All results below come from a machine-learned surrogate that estimates what the named method would give; none is a calculation or measurement. Some random noise has been added.

System: a vacant site bordered by two Be and two B in substitutional positions in germanium (remark: all defects neutral); functional: ML-HSE06; total cluster binding energy: about 1.2 eV.
With exchange and correlation described by ML-r2SCAN+rVV10, the impurity-modified work of separation for the Ir(111)/Ni2B(101) (CuAl2 structure) interface with F impurities at 8.4e14 cm⁻² (remark: this method has passed no lab check, and failed one on pairs that react) is 1.4 J/m2.
The ML-r2SCAN prediction for the segregation energy (dopant energy at the best interface site minus that inside the semiconductor) of the Zn/Si(110) heterointerface hosting an interstitial Mn atom (remark: an idealized interface) is -1.62 eV.
The value we adopt for the ML-r2SCAN interfacial work of separation of the Nb(110)/PtCoO2(01-12) (delafossite structure) interface with C at a coverage of 0.44 ML (remark: not checked against measurements) is 2.7 J/m2.
Note on the Si4V cluster in germanium (remark: all defects neutral): total binding energy with ML-HSE06 is 0.3 eV.
With exchange and correlation described by ML-HSE06, the pair binding energy for an adsorbed Mn atom directly beside substitutional As on the Se site in monolayer WSe2 (remark: all defects neutral) is 1.68 eV.
[ML-r2SCAN+rVV10] The relaxed work of separation (impurity left on the energetically preferred surface) for Al(001) deposited over an amount of P equivalent to 0.18 ML on rock salt-type NaF(110) (remark: this method failed a lab check: a work of adhesion's change between two substrates) is 0.47 J/m².
Density functional theory with ML-r2SCAN puts the solute segregation energy (energy with the dopant at its preferred interface site less that with it in the semiconductor) for the Li (bcc)/Si(001) interface with Fe at an interstitial site (remark: an idealized interface) at about -0.9 eV.
In the case of vanadium at an interstitial site at the Si(001) face beneath a layer of HfGe (FeB type) (remark: an idealized interface), the dopant segregation energy from ML-r2SCAN is -1.83 eV.
ML-HSE06 incremental interstitial binding energy for the defect in Ge made by adding interstitial W to a cluster of two Al substituted next to a vacancy (remark: all defects neutral): about 3.19 eV.
Modelling an interface between amorphous Zr0.7La0.3O1.85 and Si(001) containing Bi on the Si sublattice (remark: an idealized interface; a learned potential made the glass) with ML-r2SCAN, one finds that the segregation energy per dopant atom is about -0.4 eV.
With ML-r2SCAN, the segregation energy per dopant atom for a single Al interstitial at the buried interface of Cr3Si (A15)-covered SiGe(110) (remark: an idealized interface) is -3.10 eV.
With the ML-r2SCAN+rVV10 functional, the relaxed work of separation (impurity left on the energetically preferred surface) for a layer of Al3Sc(111) on a substrate of α-cristobalite-type SiO2(001) with B impurities at 6.3e14 cm⁻² sandwiched between them (remark: this method failed a lab check: a work of adhesion's change between two substrates) works out to about 1.47 J/m².
Evaluating the work of separation (relaxed, with the impurity staying on whichever surface gives the lower energy) for Ti-ended tetragonal perovskite-type PbTiO3(100) covered first with 3.1e14 Ti atoms per square centimetre and then with Co(0001) (remark: this method failed a lab check: a work of adhesion's change between two substrates) with ML-r2SCAN+rVV10 gives 2.1 J/m2.
The value we adopt for the ML-HSE06 association energy (energy released on pairing, with all species neutral) of Si (Fd-3m) with C on the Si sublattice sitting right next to a single vanadium atom replacing Si is 1.4 eV.
Result for a defect pair in rutile GeO2 with Cl occupying one O site next to one Te atom in place of a host O atom, ML-HSE06 level, pair dissociation energy (energy needed to split the neutral pair into isolated neutral defects): about -0.5 eV.
Within the ML-HSE06 approximation, the interstitial detachment energy (cost of moving the added interstitial far from the cluster, all species neutral) for a single C interstitial added to the Zn4V cluster in silicon takes the value 3.7 eV.
The segregation energy (best interface site versus semiconductor bulk, negative values favour pile-up) for the Cl interstitial at the interface of amorphous Ga2O3 on Si(001) (remark: an idealized interface; a learned potential made the glass), according to ML-r2SCAN, is -2.6 eV.
